A fitted model's guesses for possibly hypothetical materials (not simulated directly)

AgMg$_2$InSe$_4$ (#121)
functional: ML-r2SCAN+rVV10
hole mass: 1.3 m_e